Properties predicted by machine learning for materials that may not exist (not simulated directly):

We ran ML-r2SCAN with hybrid band edges on the interface between a-Al0.7Si0.3N1.1 and GaN (remark: a learned potential made the glass; this method failed a lab check) and found that its ΔE_c (Al0.7Si0.3N1.1 relative to GaN) is 1.4 eV.